ML estimates for possibly hypothetical materials (not calculations):

(112̄1) Ba₃GaSn₂O₉ surface (space group P3̄m1, no. 164) by ML-DFT (r2SCAN) => E_surf 1.05 J m-2
(021) LaNbIn₂ surface (space group Pmc2₁, no. 26) by ML-DFT (r2SCAN) => E_surf 1.03 J m-2
(101) Ca₅Ge₃ surface (space group I4/mcm, no. 140) by ML-DFT (r2SCAN) => E_surf 0.80 J m-2
(112) ZrCo₂Al₄ surface (space group I4/mmm, no. 139) by ML-DFT (r2SCAN) => E_surf 1.98 J m-2
(101) Lu₂Si₂O₇ surface (space group P4₁2₁2, no. 92) by ML-DFT (r2SCAN) => E_surf 1.46 J m-2
(001) Hf₂Ti₃P₃ surface (space group Pnma, no. 62) by ML-DFT-PBEsol => E_surf 2.11 J m-2
La44Mg3Ag22Pd7 (space group P4/nmm), (001) surface by ML-DFT (r2SCAN) => E_surf 0.75 J m-2
Si2AuGeTe4 (space group I-42m), (102) surface by ML-r2SCAN+rVV10 => E_surf 0.30 J m-2